A fitted model's guesses (not first-principles results).

Calculations on HfTeS in bilayer form with ML-r2SCAN+rVV10 (remark: this method failed a lab check) yield a work of adhesion of 0.28 J m⁻². With ML-r2SCAN+rVV10, we obtain for Cmcm TiSi2(010) on F-43m AlAs(110) (remark: this method failed a lab check) an interfacial work of separation of 1.7 J m⁻². Calculations on ZnAlPSe [No. 11] with ML-HSE06 with spin-orbit coupling where it matters, averaged at 300 K, over all directions yield an avg. m$_h$* at the HSE06 level of 0.6 m_e. Calculations on Sr$_2$SbAs$_2$ [No. 127] with ML-r²SCAN yield an estimated E$_{gap}$ of 0.0 eV. Calculations on TaPt$_3$ in contact with CdS (0001) with ML-r2SCAN with HSE06 band edges (remark: this method failed a lab check) yield a φ$_{Bn}$ of 0.1 eV. Calculations on non-crystalline Ga–Si–Sb–Te (40 at.% Ga, 17 at.% Si, 15 at.% Sb and 28 at.% Te) with an ML model of a learned potential yield a mass density of 5.0 g/cm3. With ML-HSEsol, we obtain for Na$_8$Mg$_{16}$InGa$_7$Te$_{32}$ [No. 121] a formation energy per atom of -0.9 eV per atom. With ML-r²SCAN, we obtain for Nb$_4$MoO$_{13}$ [No. 6] a formation energy per atom of -2.7 eV per atom. With ML-r²SCAN, we obtain for Mg$_2$Zr$_2$BeCuO$_8$(0 1 0) [No. 15] a surface energy σ of 1.2 J m⁻². With ML-HSE, we obtain for MoRu$_6$W [No. 6] an estimated E$_{gap}$ of 0.0 eV. With ML-r2SCAN+rVV10, we obtain for Au(001) on TiSi(110) (FeB structure) (remark: this method failed a lab check) an interfacial work of separation of 2.6 J m⁻². Calculations on In$_{0.1875}$Al$_{0.8125}$As$_{0.0625}$Sb$_{0.9375}$/In$_{0.6875}$Al$_{0.3125}$P$_{0.1875}$Sb$_{0.8125}$, strained to GaSb (001) with ML-HSE06+SOC (remark: this method failed a lab check) yield a valence band step from In$_{0.6875}$Al$_{0.3125}$P$_{0.1875}$Sb$_{0.8125}$ to In$_{0.1875}$Al$_{0.8125}$As$_{0.0625}$Sb$_{0.9375}$ of -0.2 eV.